Values estimated by a neural network for possibly hypothetical materials (not simulated directly)

[ML-r2SCAN+rVV10] MgF₂(110) on an AlP(110) substrate (remark: this method failed a lab check): work of separation = 0.8 J/m²
[ML-r2SCAN+rVV10] Pa-3 MgSe2(110) on Fm-3m ScN(100) (remark: this method failed a lab check): work of separation = 0.7 J/m²
[ML-r2SCAN+rVV10] PrMg(100) on a RbGeI₃(110) substrate (remark: this method failed a lab check): work of separation = 1.7 J/m²
[ML-r2SCAN+rVV10] NdGa₂(101̄1) on a NbP(101) substrate (remark: this method failed a lab check): work of separation = 2.5 J/m²
[ML-r2SCAN+rVV10] Fm-3m Pd(100) on I4mm Pb2ZrTiO6(110) [perovskite (100)] (remark: this method failed a lab check): work of separation = 1.6 J/m²
[ML-r2SCAN+rVV10] Hf₅Te₄(110) on a Sr₂NI(101̄1) substrate (remark: this method failed a lab check): work of separation = 0.6 J/m²
[ML-r2SCAN+rVV10] AlInP₂(112) [zincblende (110)] on a CaMg₂N₂(101̄1) substrate (remark: this method failed a lab check): work of separation = 0.8 J/m²
[ML-r2SCAN+rVV10] HfSiO₄(101) on an Y₂MoO₆(010) substrate (remark: this method failed a lab check): work of separation = 1.5 J/m²
[ML-r2SCAN+rVV10] La₂BiO₂(101) on a cubic ZnS(100) substrate (remark: this method failed a lab check): work of separation = 1.0 J/m²
[ML-r2SCAN+rVV10] P63/mcm Ta5N6(0001) on I-4 ZnIn2Te4(100) (remark: this method failed a lab check): work of separation = 1.5 J/m²
[ML-r2SCAN+rVV10] AlF₃(101̄1) on an InGaP₂(100) [zincblende (110)] substrate, fit 3 (remark: this method failed a lab check): work of separation = 0.7 J/m²
[ML-r2SCAN+rVV10] Imm2 SrSi6N8(010) on Pm-3m MgAu(100), fit 4 (remark: this method failed a lab check): work of separation = 1.9 J/m²